Machine-learning estimates, not calculations

ML-estimated r2SCAN+rVV10 gives Fd-3m ZrMo2(110) on P63/mmc Mo2GaC(10-10) a W_sep of 4.07 J/m².

ML-estimated r2SCAN+rVV10 gives Bi(0001) deposited on Si-terminated 312 MAX-structured Ti3SiC2(0001) (remark: this method has passed no lab check, and failed one on pairs that react) a W_sep of 0.7 J/m².

ML-estimated r2SCAN+rVV10 predicts that cubic ZrRu(100) grown on orthorhombic Ag2SO4(011) (remark: this method failed a lab check: work of separation) has a W_sep of 2.93 J/m².

ML-estimated r2SCAN+rVV10 gives Pm-3m FeNi3(111) on P-3m1 Ba5Nb4O15(0001) (remark: this method failed a lab check: work of separation) a W_sep of 0.67 J/m².